Estimates, from a fitted model

# ML-estimated bulk modulus [GPa]; ML-estimated thermal conductivity κ [W/m·K]; ML-estimated Young's modulus [GPa]; ML-estimated formation enthalpy per atom [eV per atom]; ML-estimated linear thermal expansivity [10⁻⁶/K]
CdGa2N4O10: 38.2 1.5 41.4 -0.77 18.9
Hg3H4Se2O11: 49.1 1.3 39.1 -0.80 16.1
TeS: 17.0 1.9 32.5 0.00 27.9
ZrSe: 118 6.3 164 -1.45 10.1
Ti0.876Fe1.114Co0.8Mo0.21: 195 13 209 -0.29 10.8
La3As3Pt2O16: 119 3.5 118 -2.15 7.7
Se2Tl0.2Rb0.8Yb: 40.0 1.0 50.0 -1.72 19.5
Dy2W4O11: 174 4.0 199 -2.64 7.4
K2LiLaGa2O6: 75 1.9 93 -2.50 14.4
Ba3O7Sb: 88 1.3 92 -2.39 15.3
I4/mmm Sr3Yb2O5Cl2: 77 2.7 108 -3.35 13.0
Cr1.13Ga0.87O3: 214 6.7 264 -2.34 7.3
CuGa(NH2)4: 31.1 2.6 42.7 -0.26 17.1
ZrTaGaC: 190 23 261 -0.74 7.6
Hf7Cu2O16: 172 3.2 214 -3.31 7.4
SnNb2N: 188 23 195 -0.72 9.3
RbS3: 13.3 1.1 19.0 -0.63 36.1
Tm2Os2O7: 197 3.4 217 -2.45 6.4
Sr2MnNi2(SbO4)2: 72 1.6 91 -2.00 11.5
Cd0.88Zn0.12Te: 42.1 2.5 40.2 -0.52 5.6
cubic Fe0.53Mn0.47 (Fm-3m, cubic): 131 21 207 -0.02 12.2
CoPCu2: 144 15 157 -0.25 14.5
EuCdSi: 50 2.2 81 -0.54 16.1
Mg0.982Sr0.018O2H2: 41.4 14 89 -1.93 14.2
P-3c1 Ta2Zn4S9: 38.8 1.7 55 -0.97 13.2
Hf2GaC: 161 30 247 -0.85 7.6
CoH2TeS5: 21.2 1.6 33.1 -0.20 20.0
Al5GaFe2S11: 59 2.4 75 -1.14 9.1
Cs2SeBr6: 14.1 0.50 18.1 -1.08 42.6
TeP: 25.8 2.8 40.6 0.02 17.6
monoclinic Ag4ZrS4 (P21/c, monoclinic): 49.6 0.41 41.2 -0.67 13.7
Rh4Si5: 191 19 233 -0.68 9.9